ML estimates for materials that may not exist:

compound  symmetry  functional  resistivity at 300 K [μΩ cm]
tetragonal KSrVNi$_{2}$Bi$_{3}$  P4/nmm  ML-PBEsol + SOC  66
tetragonal SrTaRu$_{3}$W  P4/mmm  ML-PBEsol  36.6
orthorhombic Y$_{2}$ZrN$_{3}$  Immm  ML-PBEsol  14.1
orthorhombic LaRu$_{2}$AlC  Cmcm  ML-r2SCAN  50
orthorhombic Na$_{3}$U$_{3}$InBi$_{2}$Te$_{3}$  Immm  ML-r2SCAN  99
Rh3Sn2Si  P-62m  ML-PBEsol  12.7
orthorhombic Mg$_{4}$Nb$_{2}$Hg$_{2}$BiB$_{6}$  Pmmn  ML-r2SCAN  16.7
trigonal Ta$_{2}$CH  P3m1  ML-PBEsol  11.1
orthorhombic TiCrB$_{3}$  Cmcm  ML-PBEsol  21.3
cubic LaPt$_{4}$Sn  F$\bar{4}$3m  ML-PBEsol + SOC  111
orthorhombic Pt$_{2}$BC$_{5}$  Cmcm  ML-r2SCAN  14.9
cubic TiHgSn  F$\bar{4}$3m  ML-PBEsol + SOC  91
trigonal V$_{17}$Fe$_{3}$Re$_{4}$Ru$_{3}$  P$\bar{3}$m1  ML-r2SCAN  17.4
tetragonal Mg$_{2}$ZrGa  P4/mmm  ML-r2SCAN  15.1
orthorhombic TiPdAg  Fmm2  ML-r2SCAN  23.6
monoclinic TaRh$_{2}$Pt$_{4}$  C2/m  ML-PBEsol + SOC  37.5